Estimates, from a fitted model

Each compound, then its ML-estimated average atomic volume [Å³]
P63/m ErSi3Pt5 = 15.76
Gd2C14B = 10.60
LaGeKO4 = 15.53
Cl2Re = 22.4
Ba2LuNbO6 = 14.69
Ca12Ge17(Nd4O29)2 (P-4, tetragonal) = 13.47
ErV15Cu2Ge10 = 14.45
Cs4Sr3CdI6O12 = 24.8
TiFeLa0.9Sm0.1PbS6 = 21.3
Ca5TaN5 = 16.38
Nd3W(IO2)3 = 19.93
Sr3Na8Ta2Ge3O18 = 14.04
CaCu2Sb2 = 21.4
MoH11C8Br3 = 12.24
AlErAs2H5NO9 = 10.87
KCdPO4 = 14.16
K10Cu4O9 = 18.89
KNaN2O4 = 15.55
CaMoSeO6 = 13.91
TiNi4As2 = 12.79
BaLa0.95GaFe0.05O4 = 15.33
Cs2Ce(PO4)2 = 17.98
Ce12Ni17C6 = 15.82
Cu3ReSe5 = 21.9
Ba2FeAsSe5 = 28.5
SiP4O4H10 = 12.01
BaNa2Zn2O4 = 14.37
Na2CSNClO4 = 15.65
Tb4Co13Ga4 = 14.59
ZrTl2Te3 (P21/m, monoclinic) = 32.1
CaC2Rh2 = 13.74
Na2FeS2 = 20.9